tetragonal TaP(001)/cubic AlAs(110) interface; ML-r2SCAN+rVV10 with HSE06 band edges (remark: this method failed a lab check); n-SBH 0.9 eV
Fm-3m ZrB12(110) on P63/mmc CuScO2(10-10); ML-r2SCAN+rVV10 with HSE06 band edges (remark: this method failed a lab check); n-SBH 1.8 eV
cubic ScPt(110)/rhombohedral YOF(0001) interface; ML-r2SCAN+rVV10 with HSE06 band edges (remark: this method failed a lab check); n-SBH 1.9 eV
hexagonal Mg(0001)/tetragonal BiOCl(001) interface; ML-r2SCAN+rVV10 with HSE06 band edges (remark: this method failed a lab check); n-SBH -0.5 eV
hexagonal TaSi<sub>2</sub>(10-10)/monoclinic Bi<sub>2</sub>Se<sub>3</sub>O<sub>10</sub>(100) interface; ML-r2SCAN+rVV10 with HSE06 band edges (remark: this method failed a lab check); n-SBH 1.4 eV
fcc Au(110)/trigonal Sm<sub>2</sub>O<sub>2</sub>Se(01-11) interface; ML-r2SCAN+rVV10 with HSE06 band edges (remark: this method failed a lab check; 4f levels left out); n-SBH 1.6 eV
hexagonal Mg(10-11)/tetragonal MnF<sub>2</sub>(100) interface; ML-r2SCAN+rVV10 with HSE06 band edges (remark: this method failed a lab check); n-SBH 1.7 eV
tetragonal Fe<sub>2</sub>B(001)/ferroelectric orthorhombic HfO<sub>2</sub>(100) interface; ML-r2SCAN+rVV10 with HSE06 band edges (remark: this method failed a lab check); n-SBH 1.9 eV
L12 CuAu<sub>3</sub>(110)/cubic ScF<sub>3</sub>(100) interface; ML-r2SCAN+rVV10 with HSE06 band edges (remark: this method failed a lab check); n-SBH 2.1 eV
hexagonal NbB<sub>2</sub>(10-11)/cubic InAs(110) interface; ML-r2SCAN+rVV10 with HSE06 band edges (remark: this method failed a lab check); n-SBH -0.5 eV
tetragonal Co<sub>2</sub>B(110)/monoclinic LaTaO<sub>4</sub>(001) interface, fit 2; ML-r2SCAN+rVV10 with HSE06 band edges (remark: this method failed a lab check); n-SBH 1.4 eV
Fm-3m Pt(111) on I4/mmm Bi2O2Se(103); ML-r2SCAN+rVV10 with HSE06 band edges (remark: this method failed a lab check); n-SBH -0.1 eV
P-3m1 Ta2C(0001) on P41212 SiO2(001); ML-r2SCAN+rVV10 with HSE06 band edges (remark: this method failed a lab check); n-SBH 3.0 eV
Pm-3m RuAl(110) on I41/amd NbBO4(110); ML-r2SCAN+rVV10 with HSE06 band edges (remark: this method failed a lab check); n-SBH 0.6 eV
cubic TiW(110) [bcc (110)]/tetragonal Sr<sub>2</sub>TiO<sub>4</sub>(001) interface; ML-r2SCAN+rVV10 with HSE06 band edges (remark: this method failed a lab check); n-SBH -0.1 eV
bcc Na(110)/orthorhombic Sr<sub>2</sub>Sn(001) interface; ML-r2SCAN+rVV10 with HSE06 band edges (remark: this method failed a lab check); n-SBH 0.3 eV
B2 HoRh(110)/trigonal Te(10-10) interface; ML-r2SCAN+rVV10 with HSE06 band edges (remark: this method failed a lab check; 4f levels left out); n-SBH 0.3 eV
P3̄m1 tantalum hemicarbide (101̄0) on Fm3̄m thallium hexachloroplatinate (110); ML-r2SCAN+rVV10 with HSE06 band edges (remark: this method failed a lab check); n-SBH 0.3 eV
rhombohedral SrSn<sub>2</sub>As<sub>2</sub>(0001)/rhombohedral MgCN<sub>2</sub>(01-12) interface; ML-r2SCAN+rVV10 with HSE06 band edges (remark: this method failed a lab check); n-SBH 2.6 eV
tetragonal YB<sub>4</sub>(100)/Ba<sub>2</sub>SiO<sub>4</sub>(110) [Pnma] interface; ML-r2SCAN+rVV10 with HSE06 band edges (remark: this method failed a lab check); n-SBH 2.4 eV
Pm-3m CoGa(110) on R-3c NaNO3(10-14); ML-r2SCAN+rVV10 with HSE06 band edges (remark: this method failed a lab check); n-SBH 1.3 eV
β-W(110)/trigonal SrMg<sub>2</sub>Sb<sub>2</sub>(10-11) interface; ML-r2SCAN+rVV10 with HSE06 band edges (remark: this method failed a lab check); n-SBH 0.4 eV
Pm3̄n tungsten (100) on P6₃/mmc barium nickelate (112̄0); ML-r2SCAN+rVV10 with HSE06 band edges (remark: this method failed a lab check); n-SBH 0.4 eV
cubic CoSi(100)/wolframite InNbO<sub>4</sub>(11-1) interface; ML-r2SCAN+rVV10 with HSE06 band edges (remark: this method failed a lab check); n-SBH 1.2 eV
orthorhombic PtGe<sub>2</sub>(010)/rhombohedral Al<sub>2</sub>O<sub>3</sub>(01-12) interface; ML-r2SCAN+rVV10 with HSE06 band edges (remark: this method failed a lab check); n-SBH 3.8 eV
monoclinic CoGe(110)/hexagonal AlN(0001)A interface; ML-r2SCAN+rVV10 with HSE06 band edges (remark: this method failed a lab check); n-SBH 2.7 eV
hexagonal MoC(10-10)/cubic Ge(111) interface, fit 2; ML-r2SCAN+rVV10 with HSE06 band edges (remark: this method failed a lab check); n-SBH 0.6 eV
orthorhombic Ti<sub>3</sub>B<sub>4</sub>(001)/orthorhombic SrZnO<sub>2</sub>(101) interface; ML-r2SCAN+rVV10 with HSE06 band edges (remark: this method failed a lab check); n-SBH 0.0 eV
hexagonal Mg(10-10)/cubic YN(100) interface; ML-r2SCAN+rVV10 with HSE06 band edges (remark: this method failed a lab check); n-SBH -0.3 eV
I41/amd Sn(110) on P41212 MgAs4(100); ML-r2SCAN+rVV10 with HSE06 band edges (remark: this method failed a lab check); n-SBH 0.9 eV
P6422 TaSi2(10-10) on Fd-3m ZnGa2O4(110), fit 3; ML-r2SCAN+rVV10 with HSE06 band edges (remark: this method failed a lab check); n-SBH 0.6 eV
cubic Ti<sub>2</sub>C(100)/tetragonal NiF<sub>2</sub>(100) interface; ML-r2SCAN+rVV10 with HSE06 band edges (remark: this method failed a lab check); n-SBH 2.3 eV